Learned estimates of DFT results for possibly hypothetical materials (not calculations).

ML-r²SCAN with HSE06's shift run on amorphous Ge47Ca5Sb5S43 (remark: a learned potential made the glass; this method failed a lab check) finished: estimated Tauc band gap = 0.8 eV
ML-r²SCAN run on (101)-oriented BaCa5Cd2O8 surface in No. 65 finished: surface energy per unit area = 0.7 J m-2
ML-r²SCAN run on LiHg2 in P6/mmm finished: estimated energy gap = 0.0 eV
ML-r²SCAN+U run on Ba4Ca2Co3O9 in No. 35, at 300 K finished: lattice contribution to thermal conductivity in the isotopically pure limit = 2.1 W/m-K
ML-r²SCAN run on a-Al2O3 covered by largely disordered TiZr (remark: a learned potential made the glass) finished: unrelaxed work of separation = 4.4 J m-2
ML-r²SCAN+rVV10 run on CaSn3Ta2O12 in No. 15 finished: formation energy = -2.6 eV atom⁻¹
ML-r²SCAN run on NdMg3Ag2Cl11 in No. 63 finished: compression modulus = 38 GPa
ML-r²SCAN+rVV10 run on Cs(OF2)(PF6) in No. 2 finished: compression modulus = 14 GPa